Surrogate-model predictions

Q: What does ML-predicted HSE06 give for Y in place of one Ga atom next to a N_i interstitial in wurtzite GaN?
A: The binding energy (positive if they attract) (Y_Ga(0) + N_i(0) → Y_Ga–N_i(0)) is 0.32 eV.

Task: estimate the ML-predicted HSE06 result for Cl on the O sublattice directly beside S occupying one O site in α-Al2O3.
Answer: binding energy with the Fermi level at the conduction band's bottom 0.64 eV